Calculated results with some random noise added

4H-carborundum in P6_3mc, Al at the Si position neighboring Ti at the Si position (Al_{Si}–Ti_{Si}) / approximate hybrid DFT (HSE06) (remark: a level of Al_Si(0) may be missing) / binding energy of the complex (positive means attraction) for neutral defects: 0.25 eV
indium gallium zinc oxide (InGaZnO4) in P2/m, Hf at the In position neighboring Hf at the In position (Hf_{In}–Hf_{In}), ordered alloy / approximate hybrid DFT (HSE06) / binding energy of the complex (positive means attraction) for neutral defects: 0.06 eV
zinc-blende SiGe in F-43m, C on Si's site next to C on Si's site, an ordered alloy / approximate hybrid DFT (HSE06) (remark: C_Si–C_Si can rearrange into a lower defect; C_Si(0) can rearrange into a lower defect) / binding energy of the complex (positive means attraction) for C_{Si}[0] + C_{Si}[0] -> (C_{Si}–C_{Si})[0]: -0.03 eV
cassiterite (tin(IV) oxide), Al at the Sn position neighboring Ta at the Sn position (Al_{Sn}–Ta_{Sn}) / approximate hybrid DFT (HSE06) / binding energy of the complex (positive means attraction) for neutral defects: 1.94 eV
ZB gallium monoarsenide, Si at the As position neighboring Si at the As position (Si_{As}–Si_{As}) / approximate hybrid DFT (HSE06) / binding energy of the complex (positive means attraction) for neutral defects: -0.48 eV
theta-aluminum(III) oxide, Ga at the Al position neighboring the O vacancy (Ga_{Al}–V_{O}) / approximate hybrid DFT (HSE06) / binding energy of the complex (positive means attraction) for Fermi energy at mid-gap: 1.2 eV
wurtzite ZnO in P63mc, Al on Zn's site next to F on O's site / approximate hybrid DFT (HSE06) / binding energy of the complex (positive means attraction) for Fermi energy at the valence band edge: -0.64 eV
ordered Hf0.5Zr0.5O2 in Pc, La at the Zr position neighboring Sc at the Hf position (La_{Zr}–Sc_{Hf}), ordered alloy / approximate hybrid DFT (HSE06) (remark: the host may rearrange around La_Zr–Sc_Hf(+2); the host may rearrange around La_Zr(+2); the host may rearrange around Sc_Hf(+1)) / binding energy of the complex (positive means attraction) for Fermi level at the host's own trapped hole's level: 0.8 eV
zincblende cadmium(II) telluride in F-43m, Na at the Cd position neighboring Na at the Cd position (Na_{Cd}–Na_{Cd}) / approximate hybrid DFT (HSE06) (remark: a lower state of Na_Cd–Na_Cd(0) may be missing) / binding energy of the complex (positive means attraction) for Na_{Cd}[1-] + Na_{Cd}[1-] + 2 h⁺ -> (Na_{Cd}–Na_{Cd})[0]: 0.77 eV
2H-WS2 in P63/mmc, Re on W's site next to a vacancy of W / approximate hybrid DFT (HSE06) (remark: the donor level of Re_W is probably too deep) / binding energy of the complex (positive means attraction) for Re_{W}[1+] + V_{W}[1-] -> (Re_{W}–V_{W})[0]: 0.68 eV
beta-trisilicon tetranitride, P at the Si position neighboring an O interstitial (P_{Si}–O_{i}) / approximate hybrid DFT (HSE06) (remark: the host may rearrange around O_i(-2)) / binding energy of the complex (positive means attraction) for P_{Si}[1+] + O_{i}[2-] -> (P_{Si}–O_{i})[1-]: 2 eV
anatase titanium(IV) oxide, F at the O position neighboring N at the O position (F_{O}–N_{O}) / approximate hybrid DFT (HSE06) / binding energy of the complex (positive means attraction) for neutral defects: 1.81 eV
β-gallium sesquioxide in C2/m, Ca at the Ga position neighboring the O vacancy (Ca_{Ga}–V_{O}) / approximate hybrid DFT (HSE06) / binding energy of the complex (positive means attraction) for Ca_{Ga}[0] + V_{O}[2+] -> (Ca_{Ga}–V_{O})[2+]: 0.41 eV
monoclinic hafnium(IV) oxide, Al at the Hf position neighboring the O vacancy (Al_{Hf}–V_{O}) / approximate hybrid DFT (HSE06) / binding energy of the complex (positive means attraction) for Al_{Hf}[1-] + V_{O}[1+] -> (Al_{Hf}–V_{O})[0]: 0.68 eV
alpha-quartz SiO2 in P3221, C on Si's site next to interstitial Na / approximate hybrid DFT (HSE06) (remark: the host may rearrange around C_Si–Na_i(-2); some electrons of C_Si–Na_i(-2) may be the host's own; C_Si–Na_i can rearrange into a lower defect; the host may rearrange around Na_i(-1)) / binding energy of the complex (positive means attraction) for C_{Si}[0] + Na_{i}[1-] + e⁻ -> (C_{Si}–Na_{i})[2-]: 1.93 eV
wurtzite gallium mononitride, Fe at the Ga position neighboring the N vacancy (Fe_{Ga}–V_{N}) / approximate hybrid DFT (HSE06) / binding energy of the complex (positive means attraction) for Fe_{Ga}[0] + V_{N}[1+] -> (Fe_{Ga}–V_{N})[1+]: -0.43 eV